Estimates from a network trained on simulations for possibly hypothetical materials (not simulated directly):

With ML-r2SCAN meta-GGA, we obtain for the (20-1) surface of Ta2TlAg2Ge4O16 [P21] a surface energy per unit area of 0.88 J m⁻². With ML-HSE06 hybrid DFT, we obtain for a native Mg interstitial in magnesium aluminum oxide [Imma] (remark: further charges may be stable) a charge-state transition level (0/+) referenced to the VBM of 6.68 eV. With ML-r2SCAN+rVV10, we obtain for γ-AgI (100) on a tetragonal CuGaS2 (110) substrate (remark: this method failed a lab check) a work of interfacial separation of 0.32 J m⁻². Calculations on amorphous S36Ti28Ta24Sr12 oxide with ML-HSE06 hybrid DFT (remark: a learned potential made the glass) yield an estimated gap with tail states of 4.26 eV.